| Crystal | Functional | Remark | Result |
|---|---|---|---|
| a-SrO-La2O3-Ga2O3 (19.3 mol% La2O3 and 18.6 mol% Ga2O3, balance SrO) | ML-r²SCAN | a learned potential made the glass | estimated electronic band gap taking tail states into account 3.47 eV |
| a-Ga10Sb21Se53Si16 | ML-HSE | a learned potential made the glass | estimated band gap excluding tail states 2.04 eV |